At the ML-r²SCAN+rVV10 level, Ba₂NiSi in No. 160 shows a log moment slope with log volume of -0.98.

At the ML-r²SCAN shifted to the HSE06 gap level, KHgAuSnTe4 in C2 shows a birefringence at 589 nm of 0.94.

At the ML-r2SCAN meta-GGA level, Y₁₄ThCo₃S₄ in No. 140 shows a hydrostatic bulk modulus of 62 GPa.

According to ML-r2SCAN meta-GGA, Ti₃VIr₂ in No. 164 has an elastic constant (C44) of 91.8 GPa.